Neither calculated nor measured, every value below is a machine-learned model's estimate of what the named method would find. Some random noise has been added.

Here the binding energy (neutral defects, isolated defects minus complex) for the complex formed by Ti in an interstitial position and substitutional Re on the Zn site in ZnTe is given by surrogate HSE06 as 2.68 eV.
We report the surrogate HSE06 E_bind (neutral defects, energy released on pairing) for a complex of the Ag interstitial and the Au interstitial in antiferrodistortive SrTiO3 as 2.1 eV.
Going by surrogate HSE06, the complex binding energy for neutral pair from neutral constituents (energy cost of separating the pair) for a carbon–ruthenium defect pair (C_{P}–Ru_{i}) in zinc-blende InP should be 2.0 eV.
The surrogate HSE06 value of the binding energy (positive if they attract) (between neutral defects) for the Ni–S complex (Niᵢ–Sᵢ) in cubic BAs is about 1.4 eV.
The surrogate HSE06 data give the complex binding energy for neutral pair from neutral constituents (positive means attraction) for a Cd–Cu defect pair (Cd$_{Zn}$–Cu$_{i}$) in zinc-blende ZnS as about 0.6 eV.
Applied to the complex formed by a substitutional Si impurity at the Ti site and an interstitial H atom in rutile TiO2, surrogate HSE06 gives the association energy (positive if bound) for neutral pair from neutral constituents as 0.8 eV.
For the Mn_i-Sb_Ti associate in anatase TiO2 (I41/amd), surrogate HSE06 gives the pair binding energy for neutral defects (energy cost of separating the pair) as 0.2 eV.
In the case of a vacancy of S next to N on S's site in zinc-blende ZnS (F-43m), the E_bind (neutral defects, positive = bound) from surrogate HSE06 is about 2.7 eV.
The surrogate HSE06 data give the binding energy (positive if they attract) (between neutral defects) for Se on O's site next to Si on O's site in rutile GeO2 (P42/mnm) as -0.4 eV.
The table lists the surrogate HSE06 E_bind (neutral pair from neutral constituents, isolated defects minus complex) for a defect pair of P replacing Al and Ba replacing Al in zincblende AlAs (F-43m) as 2.2 eV.
